Estimated by a model fitted to DFT

{"compound": "theta-aluminum(III) oxide", "space_group": "#12", "system": "interstitial Mn complexed with interstitial Be", "method": "estimated DFT-HSE06", "E_bind (isolated defects minus complex) for (Be(i)–Mn(i))[+4] from Be(i)[+2] + Mn(i)[+2] [eV]": -1.52}